Surrogate-model predictions

According to estimated HSE06, interstitial Cu beside Sc in place of one Al atom in sapphire (Al2O3) has a binding energy for E_F pinned at mid-gap of 0.32 eV.